Output of a DFT surrogate for materials that may not exist (not calculations)

[ML-r²SCAN+rVV10 with HSE06 band edges] P-4m2 InGaSb2(100) [zincblende (110)] on F-43m GaAs(111)B: valence offset (film less substrate) = 0.27 eV
[ML-r²SCAN+rVV10 with HSE06 band edges] Cu3Au(111) on MgF2(101) (rutile structure): electron barrier = 3.47 eV
[an ML model of a dielectric-dependent hybrid with spin–orbit coupling] β-Al0.25In0.25Ga1.5O3/β-AlGaO3 heterojunction, coherently strained to (010)-oriented β-Al0.25Ga1.75O3 (remark: this method failed a lab check): hole barrier from the first layer into the second = 0.03 eV
[ML-HSE06 with spin–orbit coupling] Si0.03125Ge0.96875/ZnS0.375Te0.625 on GaAs(001) (remark: this method failed a lab check): electron barrier from the first layer into the second = 0.35 eV
[ML-DFT-r2SCAN] Sr2MoO5 (Pnma), (001) surface: surface energy = 0.57 J/m2
[ML-DFT-r2SCAN] non-crystalline Fe41N43W16 (remark: a learned potential made the glass; the modulus is about 15% above a fully relaxed glass's): Young's modulus = 142 GPa
[ML-DFT-r2SCAN] Rb2SiO3 (P21/c): shear modulus = 16.6 GPa
[ML-DFT-r2SCAN] Cu with Bi in solid solution (400 K): free energy of segregation to grain boundaries = -1.05 eV
[ML-DFT-r2SCAN] HfMn2Ni9 (P4/mmm, no. 123): shear modulus = 94 GPa
[ML-r²SCAN+rVV10] P (R-3m, no. 166), single copper impurity atom: heat of solution from its element = 0.88 eV
[ML-DFT-r2SCAN] Ti6Ru5Rh (Immm, no. 71): energy of formation = -0.85 eV/atom
[ML-HSE06 with spin–orbit coupling] AlAsSb (Sb fraction 0.8125)/In0.5Al0.5As0.5Sb0.5 heterojunction, coherently strained to (001)-oriented InAs (remark: this method failed a lab check): hole barrier from the first layer into the second = -0.02 eV